Surrogate-model predictions for possibly hypothetical materials:

tetragonal Ba₃CoHgPd (space group I4̄m2) was studied in ML-r2SCAN meta-GGA, where its mean sound speed equals 1.44 km/s.
Within ML-r2SCAN meta-GGA, monoclinic BiMnSiO₅ (space group C2/c) is found to have a mean sound speed of 3.30 km/s.
Within ML-r2SCAN meta-GGA, rhombohedral SrLa₂Si₂O₈ (space group R3̄m) is found to have a mean sound speed of 3.66 km/s.
rhombohedral Sc₂Hf₅O₁₃ (space group R3) was studied in ML-r2SCAN meta-GGA, where its mean sound speed equals 3.84 km/s.
trigonal SrZrCu₂Co₂ (space group P3̄m1) was studied in ML-r2SCAN meta-GGA, where its mean sound speed equals 2.58 km/s.
tetragonal Fr₂PbF₄ (space group I4/mmm) was studied in ML-r2SCAN meta-GGA, where its mean sound speed equals 1.43 km/s.
Within ML-r2SCAN meta-GGA, tetragonal YRu₂Si₂ (space group I4/mmm) is found to have a mean sound speed of 3.95 km/s.
tetragonal Sr₂Rh₃PdBi₄ (space group P4̄m2) was studied in ML-r2SCAN meta-GGA, where its mean sound speed equals 1.44 km/s.
Within ML-r2SCAN meta-GGA, Y2MoO3(SeO3)3 (space group P-1) is found to have a mean sound speed of 3.33 km/s.
Within ML-r2SCAN+rVV10, orthorhombic MgCdTeSe (space group Cmmm) is found to have a mean sound speed of 1.95 km/s.
NaPd2 (space group Fd-3m) was studied in ML-r2SCAN meta-GGA, where its mean sound speed equals 2.64 km/s.
Within ML-r2SCAN meta-GGA, orthorhombic MgZrNiMo₂ (space group Fmmm) is found to have a mean sound speed of 3.29 km/s.
Within ML-r2SCAN meta-GGA, orthorhombic Ca₂In₉Ga₁₀Ir₂ (space group Immm) is found to have a mean sound speed of 2.03 km/s.
Within ML-r2SCAN meta-GGA, rhombohedral Sr₃ZnSi₁₂Ir₂Rh₆ (space group R3m) is found to have a mean sound speed of 3.38 km/s.
TlCr5Te8 (space group C2/m) was studied in ML-r2SCAN+rVV10, where its mean sound speed equals 2.03 km/s.
tetragonal LaGa₂Pd₄ (space group P4₂/mnm) was studied in ML-r2SCAN meta-GGA, where its mean sound speed equals 2.26 km/s.
orthorhombic SrCa₂BiN₃ (space group Cmmm) was studied in ML-r2SCAN meta-GGA, where its mean sound speed equals 2.91 km/s.
Within ML-r2SCAN meta-GGA, tetragonal V₆ZnGa (space group P4/mmm) is found to have a mean sound speed of 3.63 km/s.
Within ML-r2SCAN meta-GGA, ZrPd2In6 (space group C2/m) is found to have a mean sound speed of 2.01 km/s.
Ca2La4YTa3Au6 (space group P4/mmm) was studied in ML-r2SCAN meta-GGA, where its mean sound speed equals 1.86 km/s.
hexagonal Y₃Ag₂Sb₄Rh₆ (space group P6̄m2) was studied in ML-r2SCAN meta-GGA, where its mean sound speed equals 2.35 km/s.
Within ML-r2SCAN meta-GGA, monoclinic ZrAu (space group C2/c) is found to have a mean sound speed of 2.19 km/s.
Within ML-r2SCAN meta-GGA, Sr2Mg4InGe4 (space group P-421m) is found to have a mean sound speed of 2.95 km/s.
Within ML-r2SCAN meta-GGA, monoclinic La₂Mn₂Be₃Zn₄Rh₃ (space group C2) is found to have a mean sound speed of 2.73 km/s.
Within ML-r2SCAN meta-GGA, triclinic Ag₁₃Se₂ (space group P1̄) is found to have a mean sound speed of 1.63 km/s.
trigonal Hf₂ZrC₃ (space group P3̄m1) was studied in ML-r2SCAN meta-GGA, where its mean sound speed equals 4.67 km/s.
Within ML-r2SCAN+rVV10, ZrTa3Sb4S2 (space group Cmme) is found to have a mean sound speed of 2.99 km/s.
Within ML-r2SCAN meta-GGA, tetragonal Ag₂Au₂Sb (space group P4/mbm) is found to have a mean sound speed of 1.30 km/s.
Within ML-r2SCAN meta-GGA, TaIr3In2 (space group P4/mmm) is found to have a mean sound speed of 2.55 km/s.
hexagonal Y₃Ti₂In₈Cu₂Pd₆ (space group P6̄) was studied in ML-r2SCAN meta-GGA, where its mean sound speed equals 2.41 km/s.
tetragonal K₂LiVSi₂ (space group P4̄m2) was studied in ML-r2SCAN meta-GGA, where its mean sound speed equals 2.91 km/s.
Ca2Be3AuSi4 (space group P-4m2) was studied in ML-r2SCAN meta-GGA, where its mean sound speed equals 4.02 km/s.